Compound  Space group  Functional  Largest magnetic moment from the spin density integrated over an atomic sphere [μB]
cubic Ir2CrAl  Fm-3m, cubic  ML-r2SCAN  2.61
YZn4CoCu3Ni4  R3m  ML-r2SCAN  1.70